Values estimated by a neural network for real and hypothetical materials (not calculations)

With ML-r²SCAN, we obtain for Ti6CoS2 [P-62m] an E_f of -0.86 eV atom⁻¹.
With ML-r2SCAN+rVV10, we obtain for SnCs2TeS4 [I4/mcm] an E_f of -0.84 eV atom⁻¹.
With ML-HSE06, we obtain for niobyl arsenate [C2] an E_f of -1.92 eV atom⁻¹.
With ML-r²SCAN, we obtain for CoScB4 [Cmmm] an E_f of -0.60 eV atom⁻¹.
Calculations on BiPb7Te8 [Fm-3m] with ML-r²SCAN yield an E_f of -0.40 eV atom⁻¹.
With ML-r²SCAN, we obtain for Mg2NbN3 [P-1] an E_f of -1.18 eV atom⁻¹.
Calculations on Pt6Pd18In7Hf2Er6 [P4/mbm] with ML-r²SCAN yield an E_f of -0.90 eV atom⁻¹.
With ML-r2SCAN+rVV10, we obtain for Zr11As2Te4 [P4mm] an E_f of -0.86 eV atom⁻¹.
Calculations on FeRhO3 [C2/m] with ML-r2SCAN+U yield an E_f of -1.28 eV atom⁻¹.
Calculations on WRh32Fe3Ca9Sr3 [P-3m1] with ML-r²SCAN yield an E_f of -0.28 eV atom⁻¹.
With ML-r²SCAN, we obtain for ScZn2Ni3 [P4/mmm] an E_f of -0.36 eV atom⁻¹.
Calculations on Ga8Mg [I4/mmm] with ML-r²SCAN yield an E_f of 0.09 eV atom⁻¹.